ML estimates for known or invented materials

[ML-r2SCAN+SOC] tetragonal Sr₈PtSe₅ in I4̄: magnitude of the valence-band spin splitting = 11.23 meV
[ML-r2SCAN+SOC] Mg2SnSe4 in Pnma: magnitude of the valence-band spin splitting = 0.00 meV
[ML-r2SCAN+SOC] monoclinic CsAuBr₄ in C2/c: magnitude of the valence-band spin splitting = 0.00 meV
[ML-r2SCAN+SOC] rhombohedral Rb₄MgAs₂ in R3̄m: magnitude of the valence-band spin splitting = 0.00 meV
[ML-r2SCAN+SOC] rhombohedral AgRhSe₂ in R3̄m: magnitude of the valence-band spin splitting = 0.00 meV
[ML-r2SCAN+SOC] tetragonal magnesium metaborate in P4̄m2: magnitude of the valence-band spin splitting = 0.01 meV
[ML-r2SCAN+SOC] orthorhombic NaHoHf₂O₆ in Imm2: magnitude of the valence-band spin splitting = 1.67 meV
[ML-r2SCAN+SOC] Ba3Mo2Pb3O15 in Pnma: magnitude of the valence-band spin splitting = 0.00 meV
[ML-r2SCAN+SOC] triclinic Co₁₀H₁₂I₂N₂ in P1̄: magnitude of the valence-band spin splitting = 0.00 meV
[ML-r2SCAN+SOC] Sr7CaSn8N16 in C2/c: magnitude of the valence-band spin splitting = 0.00 meV
[ML-r2SCAN+SOC] Na3Y2Sc3Sb2Se10 in C2/m: magnitude of the valence-band spin splitting = 0.00 meV
[ML-r2SCAN+SOC] tetragonal Cs₃KTe₂ in P4̄m2: magnitude of the valence-band spin splitting = 0.00 meV
[ML-r2SCAN+SOC] tetragonal BaCaMo₂O₈ in I4̄m2: magnitude of the valence-band spin splitting = 0.00 meV
[ML-r2SCAN+SOC] orthorhombic GdLuMg₄V₂O₁₂ in Pnma: magnitude of the valence-band spin splitting = 0.00 meV
[ML-r2SCAN+SOC] Tl3ScF6 in Fm-3m: magnitude of the valence-band spin splitting = 0.00 meV
[ML-r2SCAN+SOC] cubic cesium tetrathioantimonate in I4̄3m: magnitude of the valence-band spin splitting = 0.00 meV